Task: estimate the ML-r2SCAN with hybrid band edges result for a film of Si₀.₆Al₀.₄O₀.₇₂N₀.₇₂ on Ga₂AsP (remark: a learned potential made the glass; this method failed a lab check).
Answer: ΔEc (barrier for electrons) 2.28 eV

Q: What does ML-DFT-r2SCAN give for AlN(0001̄) covered by Zr₂Rh?
A: The specific interface energy γi is 1.45 J m-2.

Q: What does ML-DFT-r2SCAN give for the Zr₃W–ZrO₂ interface, with 7 O/nm² at the interface (remark: a learned potential made the glass; this method failed a lab check)?
A: The effective work function (EWF) is 3.59 eV.

Q: What does ML-DFT-r2SCAN give for the (01-12) surface of ScSi3 (R-3m)?
A: The surface energy γ is 1.05 J m-2.

Task: estimate the ML-DFT-HSE06 result for MnAs₂TiO₆ (No. 146).
Answer: high-frequency relative permittivity 4.11

Q: What does ML-HSE06+SOC give for In0.0625Al0.8125Ga0.125As/Cd0.1875Mg0.8125Se on InP(001) (remark: this method failed a lab check)?
A: The barrier height for electrons going from In₀.₀₆₂₅Al₀.₈₁₂₅Ga₀.₁₂₅As to Cd₀.₁₈₇₅Mg₀.₈₁₂₅Se is -0.10 eV.

Task: estimate the ML-r2SCAN+rVV10 result for monolayer PtS2 on WSi2(110).
Answer: unrelaxed W_sep 1.43 J m-2

Q: What does ML-DFT-r2SCAN give for non-crystalline titanium oxynitride (N/(N+O) = 0.11) (remark: a learned potential made the glass)?
A: The static dielectric constant is 33.7.

Task: estimate the ML-r2SCAN with HSE06 band edges result for ZnO(0001̄) covered by Tm (remark: this method failed a lab check; 4f levels left out).
Answer: n-SBH -0.09 eV

Task: estimate the ML-DFT-r2SCAN result for amorphous Si85Y15 oxynitride with 9% N (remark: a learned potential made the glass).
Answer: estimated band gap (tail states included) 4.08 eV

Q: What does ML-DFT-r2SCAN give for KV₅S₈ (No. 8)?
A: The r2SCAN-calculated ε_inf is 11.5.

Q: What does ML-r2SCAN+rVV10 give for non-crystalline Hf₀.₅₄Nb₀.₄₆O₂.₂₃ (remark: a learned potential made the glass)?
A: The Young's modulus (Y) is 108 GPa.

Task: estimate the ML-r2SCAN+rVV10 result for non-crystalline Hf₀.₆₁La₀.₂W₀.₁₉O₂.₀₉ (remark: a learned potential made the glass).
Answer: per-atom formation energy -3.39 eV atom⁻¹

Task: estimate the ML-r2SCAN+rVV10 result for amorphous B17.6Nb11Ti5.9O65.6 (remark: a learned potential made the glass).
Answer: Young's modulus (Y) 59 GPa

Q: What does ML-r2SCAN+rVV10 with HSE06 band edges give for 1L WSSe (S side down) on a TiN(100) electrode (remark: this method failed a lab check)?
A: The n-SBH is 0.13 eV.

Task: estimate the ML-DFT-HSE06 result for In₂CuAgSe₂S₂ (No. 1).
Answer: estimated E_gap 1.07 eV

Q: What does ML-DFT-r2SCAN give for a neutral Sr-site vacancy (V_{Sr}) in SrCaCu (No. 12) (under strontium-rich conditions)?
A: The formation enthalpy is 1.53 eV.

Task: estimate the ML-DFT-HSE06 result for an interstitial Cu atom (Cuᵢ) in MnSeO₃ (No. 12) (remark: further charges may be stable).
Answer: (+/0) CTL above the VBM 2.45 eV

Q: What does an ML model of a dielectric-dependent hybrid+SOC give for β-Ga₁.₇₅Al₀.₂₅O₃/β-Al₁.₂₅In₀.₂₅Ga₀.₅O₃, (2̄01) orientation, at the in-plane lattice constant of β-Al₁.₅Ga₀.₅O₃ (remark: this method failed a lab check)?
A: The barrier height for electrons going from β-Al₀.₂₅Ga₁.₇₅O₃ to β-Al₁.₂₅In₀.₂₅Ga₀.₅O₃ is 0.56 eV.

Q: What does ML-DFT-r2SCAN give for Y₄Rh₂Au (No. 166)?
A: The intraband plasma frequency is 4.07 eV.

Q: What does ML-r2SCAN+rVV10 give for amorphous Ge54Zn46 oxide (remark: a learned potential made the glass)?
A: The Young's modulus (Y) is 75 GPa.

Task: estimate the ML-r2SCAN+U and HSE06 result for AuTiF₆ (No. 12).
Answer: ε(0) 10.0

Task: estimate the ML-DFT-r2SCAN result for a neutral N-site vacancy (V_{N}) in Ti₃GeN (No. 221) (under nitrogen-rich conditions).
Answer: formation enthalpy 3.64 eV

Q: What does ML-r2SCAN+rVV10 give for non-crystalline Sb₀.₉₂W₀.₀₈ (remark: a learned potential made the glass)?
A: The per-atom formation energy is 0.15 eV atom⁻¹.

Task: estimate the ML-r2SCAN on a learned potential's paths result for V_{Fe} migration in Fe₃Al (No. 221) (path: the easiest).
Answer: barrier height for migration 0.98 eV

Q: What does ML-DFT-HSE06 give for SrBi2Se4 (Cmcm)?
A: The estimated E_gap is 1.15 eV.

Q: What does ML-DD-RSH-CAM give for O vacancy in K2Li14Pb3O14 (Immm) (remark: further charges may be stable)?
A: The (+/0) CTL above the VBM is 3.02 eV.

Q: What does ML-HSE06+SOC give for MgSe₀.₄₃₇₅S₀.₅₆₂₅/Mg₀.₅₆₂₅Cd₀.₄₃₇₅Se, (001) orientation, at the in-plane lattice constant of InP (remark: this method failed a lab check)?
A: The barrier height for electrons going from MgS₀.₅₆₂₅Se₀.₄₃₇₅ to Cd₀.₄₃₇₅Mg₀.₅₆₂₅Se is -0.75 eV.

Q: What does ML-r2SCAN+rVV10 give for a neutral S-site vacancy (V_{S}) in Ga₂SeS₂ (No. 9) (under sulfur-rich conditions)?
A: The formation enthalpy is 1.98 eV.

Task: estimate the ML-r2SCAN, quasi-harmonic to first order result for Ba3Y2Hf3O12 (P3m1).
Answer: r²SCAN orientation-averaged coefficient of linear thermal expansion at 300 K 7.7 ppm/K

Task: estimate the ML-DFT-r2SCAN result for the (221) surface of Si2IrSn (Fm-3m).
Answer: WF 4.49 eV

Task: estimate the ML-DFT-r2SCAN result for La3BiNSe (P21/m).
Answer: bulk modulus B0 52 GPa